According to ML-DFT (r2SCAN), RhCo$_{2}$Mg$_{4}$ (space group R$\bar{3}$m) has a formation energy of -0.07 eV/atom.
At the ML-DFT (r2SCAN) level, Co$_{12}$In$_{12}$HoB$_{8}$ (space group Pna2$_{1}$) shows a plasma frequency of 1.68 eV.